InZn3CuS5 (#1), manganese on the zinc site (Mn_Zn), at the chemical potential limit most favorable to the defect | ML-r²SCAN with HSE06 band edges (remark: further charges may be stable) | formation energy (EF = Eg/2) -0.1 eV